Output of a DFT surrogate for possibly hypothetical materials (not calculations).

We ran ML-r²SCAN on rhombohedral CdLaPO [R3̄m, No. 166] and found that its electronic dielectric permittivity εel (r2SCAN meta-GGA) is 7.80. When orthorhombic Al₂BeSiSe₆ [Cmc2₁, No. 36] is calculated with ML-HSE06+D3, the predicted bandgap is 2.61 eV. When the (111) surface plane of cubic NpMgRa₂O₆ [Fm3̄m, No. 225] (from the bulk band edges) is calculated with ML-HSE, the ionization potential is 4.89 eV. We ran ML-r²SCAN on orthorhombic IrCoCuS₄ [Imma, No. 74] and found that its shear modulus of elasticity is 53 GPa. When monoclinic SnSr₂Sb₂ [P2₁/c, No. 14] is calculated with ML-r2SCAN+rVV10, the conduction-band effective mass is 0.47 m_0. When R-3m Sr3V2O8(01-12) on Ia-3 Y2O3(110) is calculated with ML-r2SCAN+rVV10 (remark: this method failed a lab check), the work of separation is 1.39 J/m^2. When CoTiO3 [P1] (at 300 K) is calculated with ML-r2SCAN+U, the lattice thermal conductivity κl in the absence of isotopic disorder is 8.1 W/mK. When the (101) surface plane of monoclinic V₄BaS₉ [P2/c, No. 13] (from the bulk band edges) is calculated with ML-r2SCAN+U, the ionization potential is 5.54 eV. We ran ML-r2SCAN+rVV10 on C8I8Cl2N4Zn [I-4] and found that its shear modulus of elasticity is 4.75 GPa. We ran ML-r2SCAN+rVV10 with HSE06 band edges on a substitutional molybdenum impurity at the tungsten site in hexagonal WSeS [P6̄m2, No. 187] (in the growth that favours it most) (remark: further charges may be stable) and found that its ΔHf (EF = E_VBM + Eg/2) is -0.11 eV. We ran ML-r²SCAN on the (112̄0) surface plane of hexagonal V₃AlN₄ [P6₃/mmc, No. 194] and found that its electron work function is 4.11 eV. When NbCr2 on H-terminated diamond(001) is calculated with ML-r2SCAN with HSE06 band edges (remark: this method failed a lab check), the n-type Schottky barrier is 4.15 eV. When non-crystalline (La₂O₃)₀.₇₀₉(SiO₂)₀.₂₉₁ is calculated with ML-r2SCAN+rVV10 (remark: a learned potential made the glass), the elastic modulus is 78 GPa. We ran ML-HSE on non-crystalline Sb₂₈Te₇₂ (at.%) (remark: a learned potential made the glass) and found that its predicted Eg (without band tails) is 1.10 eV. When a largely disordered Al₃Mg/amorphous Al₂O₃ stack, with 7 interfacial O atoms per nm² is calculated with ML-r²SCAN (remark: a learned potential made the glass), the unrelaxed work of adhesion is 3.02 J/m^2. When rhombohedral ZrBi₃K₃S₈ [R3̄m, No. 166] is calculated with ML-r2SCAN+rVV10, the valence-band hole effective mass is 1.01 m_0.